Machine-learning estimates, not calculations

{"formula": "SiC", "case": "interstitially diffusing Zn in the 0 charge state, 3C", "xc": "ML-estimated HSE06", "energy barrier for diffusion (excluding formation) [eV]": 1.58}
{"formula": "BN", "sg": "P63/mmc", "case": "interstitial Pd atom [+2], hexagonal", "xc": "ML-predicted r2SCAN", "migration barrier [eV]": 0.42}